amorphous As47Ge16Se37 by ML-r2SCAN+rVV10 (remark: a learned potential made the glass) => density ρ 4.53 g/cm3